Compound; Space group; Method; Result
IAl2; #123; ML-DFT-r2SCAN; elastic tensor component C44 5.9 GPa
Zr4H16B2P2; #2; ML-r²SCAN+SOC; SOC-induced valence-band spin splitting 0.00 meV
Dy2MgS4; #36; ML-r²SCAN+rVV10 and r²SCAN; energy-harvesting figure of merit FOM_max 2.02 GPa
V2SiS4; #227; ML-r²SCAN+rVV10 shifted to the HSE06 gap; direct absorption edge (α = 1 μm⁻¹) 2.06 eV